Surrogate-model predictions

ML-r²SCAN+rVV10 predicts that F-43m BN(100) on F-43m GaSb(110) has a work per unit area to separate the interface into two free surfaces of 0.9 J/m2.
ML-r²SCAN+rVV10 predicts that a Cu (110) [Fm$\bar{3}$m]/CoGe$_2$ (111) [Cmce] stack has a work per unit area to separate the interface into two free surfaces of 2.8 J/m2.